Estimates from a network trained on simulations for materials that may not exist (not first-principles results).

At the ML-DFT-r2SCAN level, CaNdNi6 (space group Pm) shows a shear modulus of 51 GPa.
At the ML-DFT-r2SCAN level, KCuCO3 (space group Ibca) shows a shear modulus of 16 GPa.
At the ML-r²SCAN+rVV10 level, C₁₀H₁₆N₂O₈ (space group P1̄) shows a shear modulus of 9 GPa.
According to ML-r²SCAN+rVV10, LiLa₃Y₃In₃Se₁₄ (space group P3) has a shear modulus of 24 GPa.
At the ML-r²SCAN+rVV10 level, nickel pyrovanadate (space group P2₁/c) shows a shear modulus of 61 GPa.
According to ML-r²SCAN+U, LiCrSi₂O₆ pyroxene (space group C2/c) has a shear modulus of 82 GPa.
According to ML-DFT-r2SCAN, YSc₂ZrAs₄ (space group P2/m) has a shear modulus of 65 GPa.
According to ML-r²SCAN+rVV10, Ca₆YHf₅ (space group C2/m) has a shear modulus of 21 GPa.
At the ML-r²SCAN+rVV10 level, Ag₂TeZn (space group Cmc2₁) shows a shear modulus of 17 GPa.
According to ML-DFT-r2SCAN, Pd₄In₃Zn (space group Pmm2) has a shear modulus of 35 GPa.
According to ML-r²SCAN+rVV10, TlCl·2H₂O (space group P2₁/c) has a shear modulus of 7 GPa.
At the ML-DFT (LDA) level, Ni6AlSb (space group P4/mmm) shows a shear modulus of 100 GPa.